Properties predicted by machine learning for known or invented materials (not simulated directly).

With ML-r2SCAN with HSE06's shift, we obtain for amorphous Mg44Sb16Te19S21 (remark: a learned potential made the glass; this method failed a lab check) a predicted E_g (Tauc) of 1.7 eV.
With ML-HSE06 on a learned potential's paths, we obtain for In migration by the vacancy mechanism in InNbO4 (C2/c) (charge: 3, path: the easiest) a migration barrier of 2.1 eV.
Calculations on Ga and Fe on each other's sites in Ga₂Fe₅P (I4/mcm, tetragonal) (charge: 0) with ML-DFT-r2SCAN yield a formation energy of a close antisite pair of 0.9 eV.
With ML-DFT-r2SCAN, we obtain for Fe₁₇Re₁₂(110) surface (I-43m, cubic) an electron work function of 4.6 eV.